Estimates, from a fitted model

# ML-estimated highest phonon frequency [cm⁻¹]
In6H11NSi: 2000
I6K2Pb: 150
AlAg3S3: 450
AlPd3CSe8: 880
Y4Ge3O12: 850
Co2.74Al0.26O4 (Fd-3m, cubic): 710
SrReH9: 2100
Ag2GeSi3O9 (P63/m): 1100